# Output of a DFT surrogate for real and hypothetical materials (not simulated directly)

According to ML-HSE06+SOC, Al0.0625Ga0.9375As/InP on GaAs(001) (remark: this method failed a lab check) has a VBO (Al0.0625Ga0.9375As relative to InP) of 0.25 eV.

According to ML-HSE06+SOC, In0.8125Ga0.1875As/InAs0.25P0.75 on InAs(001) (remark: this method failed a lab check) has a VBO (In0.8125Ga0.1875As relative to InAs0.25P0.75) of 0.22 eV.

At the ML-HSE06+SOC level, InAs/In0.4375Al0.375Ga0.1875Sb on GaSb(001) (remark: this method failed a lab check) shows a VBO (InAs relative to In0.4375Al0.375Ga0.1875Sb) of -0.59 eV.

At the ML-HSE06+SOC level, the GaN/In0.125Al0.5Ga0.375N heterojunction grown on InN(0001) (remark: this method failed a lab check) shows a VBO (GaN relative to In0.125Al0.5Ga0.375N) of 0.22 eV.

According to ML-HSE06+SOC, the Cd0.5625Hg0.4375S/Al0.375In0.625As heterojunction grown on InP(001) (remark: this method failed a lab check) has a VBO (Hg0.4375Cd0.5625S relative to In0.625Al0.375As) of -0.81 eV.

At the ML-HSE06+SOC level, the AlP/GaP0.4375As0.5625 heterojunction grown on GaAs(001) (remark: this method failed a lab check) shows a VBO (AlP relative to GaAs0.5625P0.4375) of -0.79 eV.

According to ML-HSE06+SOC, the Cd0.6875Zn0.3125Se/In0.375Al0.5625Ga0.0625As heterojunction grown on InP(001) (remark: this method failed a lab check) has a VBO (Zn0.3125Cd0.6875Se relative to In0.375Al0.5625Ga0.0625As) of -0.57 eV.

At the ML-HSE06+SOC level, the MgS/Cd0.0625Zn0.9375Te heterojunction grown on MgS0.5Se0.5(001) (remark: this method failed a lab check) shows a VBO (MgS relative to Zn0.9375Cd0.0625Te) of -2.48 eV.

According to ML-HSE06+SOC, the Ge0.40625Si0.59375/Ge heterojunction grown on GaAs(110) (remark: this method failed a lab check) has a VBO (Si0.59375Ge0.40625 relative to Ge) of -0.38 eV.

According to ML-HSE06+SOC, the In0.125Ga0.875As0.1875Sb0.8125/InAs heterojunction grown on InAs(001) (remark: this method failed a lab check) has a VBO (In0.125Ga0.875As0.1875Sb0.8125 relative to InAs) of 0.53 eV.

According to ML-HSE06+SOC, the Cd0.9375Zn0.0625Se/InAs heterojunction grown on CdS0.125Se0.875(001) (remark: this method failed a lab check) has a VBO (Zn0.0625Cd0.9375Se relative to InAs) of -0.78 eV.

At the ML-HSE06+SOC level, the Ga0.6875In0.3125P/GaP heterojunction grown on AlAs0.0625P0.9375(001) (remark: this method failed a lab check) shows a VBO (In0.3125Ga0.6875P relative to GaP) of 0.09 eV.

At the ML-HSE06+SOC level, the In0.1875Al0.25Ga0.5625As/GaAs0.8125P0.0625Sb0.125 heterojunction grown on GaAs0.8125P0.1875(001) (remark: this method failed a lab check) shows a VBO (In0.1875Al0.25Ga0.5625As relative to GaAs0.8125P0.0625Sb0.125) of -0.26 eV.

According to ML-HSE06+SOC, the In0.1875Ga0.8125As0.0625Sb0.9375/In0.5Ga0.5As0.4375Sb0.5625 heterojunction grown on GaSb(001) (remark: this method failed a lab check) has a VBO (In0.1875Ga0.8125As0.0625Sb0.9375 relative to In0.5Ga0.5As0.4375Sb0.5625) of 0.21 eV.

According to ML-HSE06+SOC, the GaSb/InSb0.125As0.875 heterojunction grown on GaP0.0625Sb0.9375(001) (remark: this method failed a lab check) has a VBO (GaSb relative to InAs0.875Sb0.125) of 0.43 eV.

According to ML-HSE06+SOC, Ge/Al0.0625Ga0.9375As0.75P0.25 on GaAs(001) (remark: this method failed a lab check) has a VBO (Ge relative to Al0.0625Ga0.9375As0.75P0.25) of 0.68 eV.